Estimates, from a fitted model

For each compound: ML-estimated E_g [electronvolts]; ML-estimated Debye temperature [K]; ML-estimated thermal conductivity [W/m·K]
SnCr2O4 (tin chromium oxide) [Cccm]: 2.06 409 3.17
Ba0.05Sr0.95O (barium strontium oxide) [Fm-3m]: 5.50 410 4.85
LiH3(SeS3)2: 2.52 218 1.40
AsBrFe0.05Ge2.95S4: 2.19 213 1.67
Sr3Dy2P4O16: 7.04 441 1.62
SbBi2S4Br: 1.42 179 0.63
AgHgPSe3 [Cm]: 1.77 153 0.423
GaSb0.98As0.02: 0.66 272 19.2
Mg3Sc0.04Sb1.98O0.02: 0.84 224 1.52
BaCeCuSe3 (barium cerium copper selenide) [Pnma]: 1.68 215 0.96
Se2As2O9: 4.41 347 4.21
BaLi2SiSe4: 3.21 232 1.44
Sm0.3Ho1.7CN2O2: 4.46 326 3.91
InCuBO4: 2.78 475 5.5
Sr0.5Ba0.5B6 (strontium barium boride): 1.93 815 19.8
Dy0.8B0.2I3: 3.04 111 0.55